Q: What does ML-r2SCAN give for the (20-1) surface plane of Sn4Rb3CsS6 in P21, no. 4?
A: The specific surface energy is 0.2 J/m2.

Q: What does ML-r2SCAN+rVV10 give for Ti2AsS2 (2L) (remark: this method failed a lab check)?
A: The work of separation W_sep is 0.37 J/m2.

Task: estimate the ML-r2SCAN+rVV10 result for ZnMn3S4 in Pmn21, no. 31.
Answer: predicted energy band gap 2.3 eV

Task: estimate the ML-r2SCAN result for Si32.7Ba3.2B2.4Y1.2O33.9N26.7 glass (remark: a learned potential made the glass).
Answer: total dielectric constant (electronic + ionic) 7.1

Task: estimate the ML-r2SCAN with HSE06's shift result for silver-selenium glass (7 at.% Ag and 93 at.% Se) (remark: a learned potential made the glass; this method failed a lab check).
Answer: predicted optical gap E_opt from Tauc extrapolation 1.1 eV

Q: What does ML-r2SCAN give for Ir2MnTaHf in P4/mmm, no. 123?
A: The shear elastic modulus is 108 GPa.

Q: What does ML-r2SCAN+rVV10 give for Sr3Rb2Te9S23 in P212121, no. 19?
A: The mh* is 2.7 m0.

Q: What does ML-r2SCAN with HSE06's shift give for (Al0.73Sc0.19Lu0.08)2O3 glass (remark: a learned potential made the glass; this method failed a lab check)?
A: The predicted optical gap E_opt from Tauc extrapolation is 5.9 eV.

Task: estimate the ML-HSE06 result for CdTi2N6Cl8 in C2, no. 5.
Answer: predicted energy band gap 3.6 eV

Task: estimate the ML-RPBE result for the (10-12) surface plane of InCdPr in P-62m, no. 189.
Answer: DFT (RPBE) adsorption energy for Cl* -2.4 eV

Q: What does ML-r2SCAN with HSE06's shift give for (La0.63Sc0.37)2O3 glass (remark: a learned potential made the glass; this method failed a lab check)?
A: The predicted optical gap E_opt from Tauc extrapolation is 5.1 eV.

Q: What does ML-HSE06 give for AlLaCa2O5 in Pbcm, no. 57?
A: The predicted energy band gap is 5.4 eV.